Estimated by a model fitted to DFT

## Hf5Al3N (10-10) on BiFeO3 (11-20)
surrogate r2SCAN+rVV10 results
remark: this method failed a lab check: work of separation
work of separation: 3.71 J m-2

## Pm-3m Ti3AlC(100) on Fm-3m PbTe(100)
surrogate r2SCAN+rVV10 results
remark: this method failed a lab check: work of separation
work of separation: 1.55 J m-2

## V (100) on MgMoN2 (0001)
surrogate r2SCAN+rVV10 results
remark: this method failed a lab check: work of separation
work of separation: 1.82 J m-2

## ScAuSn (110) on AlInP2 (100) [zincblende (110)]
surrogate r2SCAN+rVV10 results
work of separation: 1.52 J m-2

## P63/mmc AlTi4N3(0001) on F-43m CuI(110)
surrogate r2SCAN+rVV10 results
remark: this method failed a lab check: work of separation
work of separation: 2.03 J m-2

## Cmcm TiSi2(021) on Fm-3m Rb2S(110)
surrogate r2SCAN+rVV10 results
remark: this method failed a lab check: work of separation
work of separation: 0.75 J m-2

## ZrB2 (0001) on LaRhO3 (110)
surrogate r2SCAN+rVV10 results
remark: this method failed a lab check: work of separation
work of separation: 4.65 J m-2

## Si (110) on BaF2 (110)
surrogate r2SCAN+rVV10 results
work of separation: 0.45 J m-2

## Be (0001) bonded to O-terminated delafossite-type PtCoO2 (01−11)
surrogate r2SCAN+rVV10 results
remark: this method has passed no lab check, and failed one on pairs that react
work of separation: 3.43 J m-2

## CuPd (110) bonded to rock salt-type LiCl (110)
surrogate r2SCAN+rVV10 results
remark: this method failed a lab check: a work of adhesion's change between two substrates
work of separation: 0.67 J m-2

## Ni3Sn4 (001) on tetragonal YSi2 (001)
surrogate r2SCAN+rVV10 results
work of separation: 2.27 J m-2

## TaAs2 (20-1) on ZnV2O6 (001)
surrogate r2SCAN+rVV10 results
remark: this method failed a lab check: work of separation
work of separation: 0.72 J m-2